| Crystal | Functional | n-type barrier height [eV] |
|---|---|---|
| Li2O(110) (antifluorite type) covered by Pt3Sn(111) | ML-r2SCAN+rVV10 with HSE06 band edges | 4.00 |
| Ca-terminated CaZrO3(010) (orthorhombic perovskite type) covered by Pt(001) | ML-r2SCAN+rVV10 with HSE06 band edges | 2.54 |
| Ga2O3(01−12) (corundum structure) covered by Ru(0001) | ML-r2SCAN+rVV10 with HSE06 band edges | 1.50 |
| Si3N4(10−10) (β-silicon nitride structure) covered by Co(0001) | ML-r2SCAN+rVV10 with HSE06 band edges | 3.60 |
| Hf-terminated SrHfO3(010) (orthorhombic perovskite type) covered by Ir(111) | ML-r2SCAN+rVV10 with HSE06 band edges | 3.07 |
| Ta3N5(110) (pseudobrookite type) covered by Al(111) | ML-r2SCAN+rVV10 with HSE06 band edges | 0.25 |
| GaPO4(01−12) (berlinite type) covered by Pd(111) | ML-r2SCAN+rVV10 with HSE06 band edges | 2.86 |
| Sc2Si2O7(110) (thortveitite type) covered by Al3Sc(111) | ML-r2SCAN+rVV10 with HSE06 band edges | 1.51 |
| Sb2O3(100) (valentinite type) covered by Ag(111) | ML-r2SCAN+rVV10 with HSE06 band edges | 1.05 |
| Sc2Si2O7(110) (thortveitite type) covered by Sb(0001) | ML-r2SCAN+rVV10 with HSE06 band edges | 2.29 |
| Au(001) on V2O5(001) (shcherbinaite structure) | ML-r2SCAN+rVV10 with HSE06 band edges | 0.55 |
| In2O3(01−12) (corundum structure) covered by Ta(110) | ML-r2SCAN+rVV10 with HSE06 band edges | -0.66 |
| Sn-terminated SrSnO3(010) (orthorhombic perovskite type) covered by CuZn(110) | ML-r2SCAN+rVV10 with HSE06 band edges | 0.90 |
| CaF2(110) (fluorite type) covered by Sn(100) | ML-r2SCAN+rVV10 with HSE06 band edges | 4.35 |
| AlF3(11−20) (rhombohedral trifluoride type) covered by Be(0001) | ML-r2SCAN+rVV10 with HSE06 band edges | 2.55 |
| Ti-terminated PbTiO3(100) (tetragonal perovskite type) covered by Ga(010) | ML-r2SCAN+rVV10 with HSE06 band edges | 0.82 |